These calculated values have been blurred a little, so none is exact

ferroelectric orthorhombic hafnium dioxide, oxygen vacancy complexed with substitutional zirconium on the hafnium site (V_O–Zr_Hf)
functional: approximate hybrid DFT (HSE06)
binding energy (positive if they attract) (Zr_Hf(0) + v_O(+2) → Zr_Hf–v_O(+2)): -0.04 eV

α-aluminium oxide (R-3c, No. 167), substitutional yttrium on the aluminum site complexed with substitutional gallium on the aluminum site (Y_Al–Ga_Al)
functional: approximate hybrid DFT (HSE06)
transition level above valence band (0/-2): 6.83 eV

wurtzite gallium mononitride, gallium vacancy complexed with substitutional manganese on the gallium site (V_Ga–Mn_Ga)
functional: approximate hybrid DFT (HSE06)
binding energy (positive if they attract) (Mn_Ga(-1) + v_Ga(-2) → Mn_Ga–v_Ga(-3)): 0.09 eV

HfZrO4 (hafnium zirconate) (Pc, No. 7), substitutional silicon on the hafnium site complexed with substitutional magnesium on the hafnium site (Si_Hf–Mg_Hf), atomically ordered alloy
functional: approximate hybrid DFT (HSE06)
remark: the host may rearrange around Mg_Hf–Si_Hf(0)
binding energy (positive if they attract) (Mg_Hf(-1) + Si_Hf(+1) → Mg_Hf–Si_Hf(0)): 2.17 eV

4H-carborundum, substitutional chlorine on the carbon site complexed with a carbon-on-silicon antisite (Cl_C–C_Si)
functional: approximate hybrid DFT (HSE06)
remark: C_Si–Cl_C can rearrange into a lower defect
binding energy (positive if they attract) (C_Si(0) + Cl_C(+3) → C_Si–Cl_C(+3)): 1.74 eV

diamond cubic elemental silicon (Fd-3m, No. 227), substitutional tellurium complexed with substitutional platinum (Te_Si–Pt_Si)
functional: approximate hybrid DFT (HSE06)
transition level above valence band (+2/+1): -0.09 eV

monoclinic gallia, oxygen vacancy complexed with substitutional titanium on the gallium site (V_O–Ti_Ga)
functional: approximate hybrid DFT (HSE06)
binding energy (positive if they attract) (Ti_Ga(+1) + v_O(0) → Ti_Ga–v_O(+1)): -0.26 eV

monoclinic zirconium oxide, substitutional titanium on the zirconium site complexed with substitutional lanthanum on the zirconium site (Ti_Zr–La_Zr)
functional: approximate hybrid DFT (HSE06)
binding energy (positive if they attract) (between neutral defects): 0.71 eV

wurtzite aluminium nitride (P63mc, No. 186), substitutional silicon on the aluminum site complexed with substitutional oxygen on the nitrogen site (Si_Al–O_N)
functional: approximate hybrid DFT (HSE06)
binding energy (positive if they attract) (O_N(-1) + Si_Al(+1) + e⁻ → O_N–Si_Al(-1)): 1.48 eV